# Surrogate-model predictions for real and hypothetical materials

With ML-r2SCAN, we obtain for melt-quenched amorphous YAlO$_x$N$_y$ (Y:Al = 61:39, O:N = 53:47) (remark: a learned potential made the glass) an ε$_s$ of 17. With ML-r2SCAN, we obtain for melt-quenched amorphous Nb$_{0.64}$Sr$_{0.36}$O$_{1.96}$ (remark: a learned potential made the glass) an ε$_s$ of 17. With ML-r2SCAN, we obtain for amorphous Sc0.79La0.15Zr0.06O0.28N0.83 (remark: a learned potential made the glass) an ε$_s$ of 26. Calculations on melt-quenched amorphous Sr$_{0.36}$Te$_{0.64}$ with ML-r2SCAN (remark: a learned potential made the glass) yield an ε$_s$ of 19. With ML-r2SCAN, we obtain for melt-quenched amorphous Ge$_{0.16}$Sb$_{0.39}$Te$_{0.39}$Se$_{0.06}$ (remark: a learned potential made the glass) an ε$_s$ of 41. With ML-r2SCAN, we obtain for amorphous Si54B34P12 oxide (remark: a learned potential made the glass) an ε$_s$ of 3.8. Calculations on melt-quenched amorphous La$_{0.6}$N$_{0.04}$H$_{0.36}$ (density 2.025 g/cm³) with ML-r2SCAN (remark: a learned potential made the glass) yield an ε$_s$ of 17. With ML-r2SCAN, we obtain for amorphous Se69Al31 oxide (remark: a learned potential made the glass) an ε$_s$ of 7.3.